Estimated by a model fitted to DFT

Formula  Space group  System  Theory  Result
Si  -  N–Mn complex (N_Si–Mn_i)  surrogate hybrid DFT (HSE06)  binding energy (positive if they attract) (between neutral defects) 2.29 eV
alpha-Al2O3  R-3c  Fe on Al's site next to Zr on Al's site  surrogate hybrid DFT (HSE06)  binding energy (positive if they attract) (Fe_Al(-2) + Zr_Al(-1) → Fe_Al–Zr_Al(-3)) 0.63 eV
alpha-quartz SiO2  -  Na–C complex (Na_Si–C_i)  ML-hybrid DFT (HSE06)  binding energy (positive if they attract) (Na_Si(-3) + C_i(-1) → Na_Si–C_i(-4)) -0.96 eV
GaN  -  Al–As complex (Al_Ga–As_Ga)  surrogate hybrid DFT (HSE06)  binding energy (positive if they attract) (Al_Ga(0) + As_Ga(+2) → Al_Ga–As_Ga(+2)) -0.03 eV
rutile GeO2  -  Ag–F complex (Ag_Ge–F_O)  ML-hybrid DFT (HSE06)  binding energy (positive if they attract) (Ag_Ge(-1) + F_O(+1) → Ag_Ge–F_O(0)) 1.22 eV
C  Fd-3m, No. 227  Si–Y complex (Si_C–Y_C)  surrogate hybrid DFT (HSE06)  binding energy (positive if they attract) (Si_C(0) + Y_C(0) → Si_C–Y_C(0)) -0.22 eV
monoclinic ZrO2  P21/c  As on Zr's site next to Ba on Zr's site  ML-predicted hybrid DFT (HSE06)  binding energy (positive if they attract) (As_Zr(-1) + Ba_Zr(-2) → As_Zr–Ba_Zr(-3)) 0.24 eV
4H-SiC  -  Bi–Ti complex (Bi_Si–Ti_Si)  estimated hybrid DFT (HSE06)  binding energy (positive if they attract) (Bi_Si(-1) + Ti_Si(0) → Bi_Si–Ti_Si(-1)) 0.26 eV
hexagonal La2O3  -  Ag–Zr complex (Ag_La–Zr_La)  surrogate hybrid DFT (HSE06)  binding energy (positive if they attract) (Ag_La(-2) + Zr_La(-1) → Ag_La–Zr_La(-3)) 0.2 eV
ordered Hf0.5Zr0.5O2  Pc, No. 7  F–Ge complex (F_O–Ge_Zr), long-range-ordered alloy  estimated hybrid DFT (HSE06)  binding energy (positive if they attract) (Fermi level at the host's own trapped hole's level) -0.07 eV
bixbyite In2O3  -  vacancy–In complex (Va_O–In_i)  ML-estimated hybrid DFT (HSE06)  binding energy (positive if they attract) (v_O(+2) + In_i(+3) → v_O–In_i(+5)) -1.71 eV
ZnTe  -  Cl–Li complex (Cl_Te–Li_i)  estimated hybrid DFT (HSE06)  binding energy (positive if they attract) (between neutral defects) 1.56 eV
rutile SnO2  P4_2/mnm, No. 136  Si–Li complex (Si_O–Li_i)  ML-hybrid DFT (HSE06)  binding energy (positive if they attract) (between neutral defects) 1.16 eV
zinc-blende InP  F-43m  Y on In's site next to interstitial Cr  ML-hybrid DFT (HSE06)  binding energy (positive if they attract) (Fermi level at the valence band's top) 0.2 eV
2H-WS2  P63/mmc  Mn on W's site next to interstitial Na  surrogate hybrid DFT (HSE06)  binding energy (positive if they attract) (Mn_W(-1) + Na_i(+1) → Mn_W–Na_i(0)) 0.6 eV
hexagonal BN  -  Si on B's site next to Zn on B's site  ML-predicted hybrid DFT (HSE06)  binding energy (positive if they attract) (Si_B(+1) + Zn_B(-1) → Si_B–Zn_B(0)) 1.26 eV
monoclinic HfO2  -  C dopant on an O site complexed with an interstitial vanadium atom  ML-hybrid DFT (HSE06)  binding energy (positive if they attract) (C_O(-1) + vanadium_i(+2) → C_O–vanadium_i(+1)) 2.75 eV
ZnGaInO4  P2/m, No. 10  Ge–vacancy complex (Ge_In–Va_O), long-range-ordered alloy  ML-hybrid DFT (HSE06)  binding energy (positive if they attract) (between neutral defects) -0.01 eV
ZnO  -  In–Sb complex (In_Zn–Sb_Zn)  estimated hybrid DFT (HSE06)  binding energy (positive if they attract) (In_Zn(+1) + Sb_Zn(+1) → In_Zn–Sb_Zn(+2)) -0.39 eV
AlAs  -  Lu–vacancy complex (Lu_Al–Va_As)  surrogate hybrid DFT (HSE06)  binding energy (positive if they attract) (between neutral defects) 1.07 eV
zinc-blende GaAs  F-43m  As on Ga's site next to interstitial Li  estimated hybrid DFT (HSE06)  binding energy (positive if they attract) (As_Ga(0) + Li_i(+1) → As_Ga–Li_i(+1)) 0.32 eV
rutile TiO2  P4_2/mnm, No. 136  C–O complex (C_O–O_i)  ML-predicted hybrid DFT (HSE06)  binding energy (positive if they attract) (Fermi level at mid-gap) 1.12 eV
beta-Ga2O3  -  Ge–Si complex (Ge_Ga–Si_O)  surrogate hybrid DFT (HSE06)  binding energy (positive if they attract) (Fermi level at mid-gap) -0.45 eV
ZnSe  -  As–O complex (As_Zn–O_i)  surrogate hybrid DFT (HSE06)  binding energy (positive if they attract) (As_Zn(+1) + O_i(0) → As_Zn–O_i(+1)) 0.32 eV